NbSe2Br2 in P-1, interstitial Mg, in the growth that favours it most / ML-r²SCAN+rVV10 with HSE06 band edges (remark: further charges may be stable) / defect formation energy at mid-gap 2.4 eV